Estimates for ideal, clean interfaces

compound; functional; remark; work of separation [J/m2]
Ge4As2Te7 (0001) on a rhombohedral InSe (0001) substrate; ML-predicted r2SCAN+rVV10; -; 0.28
LaSe (100) on a ScGe2 (010) substrate; ML-predicted r2SCAN+rVV10; -; 1.84
P4/mmm TiAl(001) on Pnma SrZrO3(010); ML-predicted r2SCAN+rVV10; this method failed a lab check: work of separation; 2.66
P63/m Nb3Se4(10-10) on I4/mmm TiAl3(101); ML-predicted r2SCAN+rVV10; -; 1.83
MnO2 (101) on a BaF2 (111) substrate; ML-predicted r2SCAN+rVV10; -; 0.96
Ni2Si (001) on an AlSb (110) substrate; ML-predicted r2SCAN+rVV10; this method failed a lab check: work of separation; 2.13
Au (100) on a RbO (011) substrate; ML-predicted r2SCAN+rVV10; this method failed a lab check: work of separation; 0.6
GdAlO3 (100) on a Si (110) substrate; ML-predicted r2SCAN+rVV10; -; 2.11
Ta3B2 (100) on a FeSn (10-10) substrate; ML-predicted r2SCAN+rVV10; -; 2.98
W2C (010) on a ZrW2 (111) substrate; ML-predicted r2SCAN+rVV10; -; 5.69
CoB (001) on a Pd7Se4 (110) substrate; ML-predicted r2SCAN+rVV10; -; 3.23
Pb (111) on a Zn2SnO4 (010) [spinel (110)] substrate; ML-predicted r2SCAN+rVV10; this method failed a lab check: work of separation; 1.5
MgPd (110) on a KHoS2 (0001) substrate; ML-predicted r2SCAN+rVV10; this method failed a lab check: work of separation; 0.3
Pd7Se4 (010) on a CdUO4 (010) substrate; ML-predicted r2SCAN+rVV10; this method failed a lab check: work of separation; 0.88
NbRh3 (110) on an ε-GaSe (0001) substrate; ML-predicted r2SCAN+rVV10; this method failed a lab check: work of separation; 1.36
I-42d CuInSe2(101) on Ibam Ba2ZnSb2(011); ML-predicted r2SCAN+rVV10; -; 0.81
Ca (111) on top of MoSi-terminated Mo3Si (001); ML-predicted r2SCAN+rVV10; this method has passed no lab check, and failed one on pairs that react; 2.37
Cmcm ZrSi(010) on F-43m LiAlSi(100); ML-predicted r2SCAN+rVV10; this method failed a lab check: work of separation; 2.24
LiTa3O8 (110) on a ThS2 (011) substrate; ML-predicted r2SCAN+rVV10; -; 0.92
SnSe (100) (Pnma) on an Y2SiO5 (11-1) substrate; ML-predicted r2SCAN+rVV10; -; 0.69
HfSi2 (021) on a V2MoO8 (010) substrate; ML-predicted r2SCAN+rVV10; this method failed a lab check: work of separation; 2.17
CaAg (001) on a Li (100) substrate; ML-predicted r2SCAN+rVV10; -; 1.19
Fm-3m LiF(100) on Cmce Ba2PdF6(100); ML-predicted r2SCAN+rVV10; -; 0.3
R-3c LaCuO3(01-12) on P63/mmc Be(0001); ML-predicted r2SCAN+rVV10; -; 6.82